Estimates, from a fitted model

Input parameters for tetragonal potassium vanadium nitride (KVN2) (I-42d, #122): ML-estimated lattice parameter a = 5.575 ångströms
Input parameters for trigonal cesium potassium beryllium fluoride (Cs3KBe2F8) (P-3m1, #164): ML-estimated lattice parameter a = 7.53 ångströms